Values estimated by a neural network (not simulated directly)

compound	theory	work of adhesion W_adh for rigid separation [J/m2]
1L ZrNCl/Bi(0001) interface	ML-r2SCAN+rVV10	0.21
1L SnSe/V(110) interface	ML-r2SCAN+rVV10	4.39
1L PbI2/In(001) interface	ML-r2SCAN+rVV10	0.24
monolayer MoS2 on PtTe	ML-r2SCAN+rVV10	0.33
monolayer PdS2 on MoSi2(110)	ML-r2SCAN+rVV10	1.56
1L SnS/Nb(100) interface	ML-r2SCAN+rVV10	4.93
1L GaS/CuZn(110) interface	ML-r2SCAN+rVV10	0.30
1L MoS2/Nb(110) interface	ML-r2SCAN+rVV10	2.29
monolayer MoSe2 on V(110)	ML-r2SCAN+rVV10	1.80
1L GaTe/Ir(110) interface	ML-r2SCAN+rVV10	1.65
1L MoSe2/TiTe2 interface	ML-r2SCAN+rVV10	0.28
1L PtSe2/CuZn(110) interface	ML-r2SCAN+rVV10	0.92
1L GaTe/Ni(111) interface	ML-r2SCAN+rVV10	1.14
1L SnS2/Cu3Au(111) interface	ML-r2SCAN+rVV10	1.33
1L GeS/Rh(111) interface	ML-r2SCAN+rVV10	2.50
1L Bi2Se3/Fe(110) interface	ML-r2SCAN+rVV10	3.61
1L Bi2Te3/AuIn2(111) interface	ML-r2SCAN+rVV10	0.49
1L MoSe2/Tl(0001) interface	ML-r2SCAN+rVV10	0.48
1L GeS/Os(10-10) interface	ML-r2SCAN+rVV10	3.54
1L SnS/Y(10-10) interface	ML-r2SCAN+rVV10	4.47
1L GeS/Ni(100) interface	ML-r2SCAN+rVV10	3.51
1L InSe/Ag(100) interface	ML-r2SCAN+rVV10	0.60
1L α-In2Se3 (tetrahedral In down)/Ti2CCl2 interface	ML-r2SCAN+rVV10	0.22
1L ZrS3/Ta2Se interface	ML-r2SCAN+rVV10	0.35
1L Sb2Te3/W(111) interface	ML-r2SCAN+rVV10	3.77
1L PtSe2/Al(111) interface	ML-r2SCAN+rVV10	0.68
1L ZrSe2/Ti2CCl2 interface	ML-r2SCAN+rVV10	0.24
monolayer WS2 on TiN(100)	ML-r2SCAN+rVV10	0.66
monolayer MoSSe (Se side down) on Cd(10-10)	ML-r2SCAN+rVV10	0.43
1L GeSe/Cu3Au(111) interface	ML-r2SCAN+rVV10	1.06
monolayer SnSe on Tl(10-10)	ML-r2SCAN+rVV10	0.50
1L WSi2N4/Ni(100) interface	ML-r2SCAN+rVV10	0.78